Estimated by a model fitted to DFT

We ran surrogate r²SCAN+rVV10 on TaRu (110) with an YAg (111) overlayer and found that its work of separation is 3.15 J/m^2.
When Pnma Ir2Si(010) on P63/mmc TiSe(10-10) is calculated with surrogate r²SCAN+rVV10, the work of separation is 2.27 J/m^2.